Machine-learning estimates, not calculations

Os(0001)/Al2O3(11−20) (corundum structure) interface
functional: ML-estimated r2SCAN+rVV10
remark: this method failed a lab check: a work of adhesion's change between two substrates
interface separation energy: 1.51 J/m2

Cmcm SrSn(010) on Cmc21 Ag5SbS4(110)
functional: ML-estimated r2SCAN+rVV10
remark: this method failed a lab check: work of separation
work of separation per unit area: 0.94 J/m2